Neural-network predictions (not simulated directly)

[ML-r²SCAN+rVV10] hexagonal MoCuAu3As3 [P-6m2, hexagonal]: cohesive energy = 3.79 eV/atom
[ML-r2SCAN] Pt2Hf2Rh3 [R-3m]: interband ε2 (0.5 eV) = 67
[ML-r²SCAN+U] Li12Fe16GeO32 [P-43m]: Young's modulus = 187 GPa
[ML-r2SCAN] rhombohedral Ba5La5Ni2Ge3Pb3 [R-3m, rhombohedral]: Young's modulus = 51 GPa